# Surrogate-model predictions (not simulated directly)

[ML-DFT (r2SCAN)] La3Zr4P4 (Immm): energy of the lowest-lying plasmon = 14.9 eV